Estimates, from a fitted model

# ML-estimated melting point [K]; ML-estimated formation enthalpy [eV/atom]; ML-estimated average atomic volume [Å³]
TlCd2Br3: 660 -0.87 30.5
Pb9Ru8Sm26: 1300 -0.56 27.3
Be5Pd (space group F-43m): 1800 -0.33 8.93
AuEu: 1400 -0.84 27.5
AsOs2: 2000 0.05 14.77
Ge9Ru8Se26: 1100 -0.40 22.2
CsSbO3: 1400 -1.84 18.60
Cd2Si: 850 0.02 21.9
ScNaRb2Cl6 (space group Fm-3m, no. 225): 990 -2.38 27.9
B2Pt: 1700 -0.08 9.63
MnBi1.4Sb0.6Te4: 920 -0.26 31.1
In3SbSe3: 1100 -0.52 30.0
Zn3Sn7 (space group Im-3m, no. 229): 510 -0.01 24.7
LuBr3: 1200 -2.12 33.2
Sc6O5: 2400 -2.97 12.22
Fe1.023As0.62Sb0.38: 1200 -0.18 15.11
Li6Ga4O9: 1700 -2.32 10.38
K7Te2I15: 680 -1.00 42.5
selenium monoxide (SeO): 500 -0.55 18.76
AlSr2Te4 (space group P21/m, no. 11): 1300 -1.32 33.7
CeRb3Br6: 940 -2.12 40.4
Cs2SnAs2S6: 790 -0.72 28.9
Mg2Lu: 1200 -0.09 25.0
Mo6ScS8 (space group P-1, no. 2): 1600 -0.96 17.63